Surrogate-model predictions

According to ML-r²SCAN+rVV10, P63/mmc Mg(0001) on P-3m1 Er2O2Se(0001) (remark: this method failed a lab check: work of separation) has a work of separation of 1 J/m².
At the ML-r²SCAN+rVV10 level, the Ag2F (10-10)/BiO2 (111) interface (remark: this method failed a lab check: work of separation) shows a work of separation of 1.2 J/m².